These calculated values have been blurred a little, so none is exact

compound & system & method & result \\
\hline
monoclinic HfO2 & complex of Ti at a site normally held by Hf and Zr occupying one Hf site at nearest-neighbour separation & approximate HSE06 & -1/-2 ionization level above the VBM 5.75 eV \\
3C-SiC & C vacancy & approximate HSE06 & ε(+2/+1) referenced to the valence band edge 1.63 eV \\